1. InGaSb2As2P2 in P1: ML-r2SCAN meta-GGA bulk modulus B_0 50 GPa